| formula | space group | theory | bulk modulus [GPa] |
|---|---|---|---|
| Ba₂GaO₃Sr | #63 | ML-r2SCAN | 64 |
| CaRuGe | #187 | ML-r2SCAN | 77 |